Compound	Space group	System	Theory	Remark	(0/1−) charge transition level above the VBM [eV]
Cu3VS4	P-43m, no. 215	N at the S position (N(S))	ML-r2SCAN with HSE06 band edges	further charges may be stable	0.70
SrAg4SnPd2S8	P-1	Ag vacancy	ML-r2SCAN with HSE06 band edges	further charges may be stable	0.04
LN	R-3, no. 148	N at the O position (N(O))	ML-HSE06	further charges may be stable	2.15
SrHo2PtO5	P4/mbm, no. 127	O self-interstitial (O(i))	ML-r2SCAN with HSE06 band edges	further charges may be stable; 4f levels left out	1.46
K3HfGe3IrO13	P2/m	interstitial O	ML-HSE06	further charges may be stable	1.57
CrVO4-type indium orthovanadate	-	Si at the vanadium position (Si(V))	ML-r2SCAN with HSE06 band edges	further charges may be stable	1.75
SrZnPF	P4/nmm, no. 129	O at the F position (O(F))	ML-HSE06	further charges may be stable	0.02
magnesium silicon diphosphide	Pna2_1, no. 33	Mg monovacancy (V(Mg))	ML-HSE06	further charges may be stable	0.67
Y2MgS4	Pnma, no. 62	Li at the Mg position (Li(Mg))	ML-r2SCAN with HSE06 band edges	further charges may be stable	0.57
barium calcium tungsten oxide	I4/m, no. 87	K at the Ba position (K(Ba))	ML-r2SCAN with HSE06 band edges	further charges may be stable	0.96
zinc(II) sulfide	P3m1, no. 156	Li at the Zn position (Li(Zn))	ML-r2SCAN with HSE06 band edges	further charges may be stable	0.29
Ca2Bi2O7	Imma, no. 74	Li at the Ca position (Li(Ca))	ML-r2SCAN with HSE06 band edges	further charges may be stable	0.92